Surrogate-model predictions

- wurtzite AlN, Li substituting for Al paired with Sr at an Al site: ML-predicted HSE06 complex binding energy, Li_Al(0) + Sr_Al(+1) → Li_Al–Sr_Al(+1) 1.75 eV